Machine-learning estimates, not calculations

compound, system, theory, "pair binding energy (neutral defects, isolated defects minus complex) [eV]"
alpha-quartz SiO2, complex formed by an interstitial Na atom and Zn replacing Si, ML-predicted HSE06, 7.3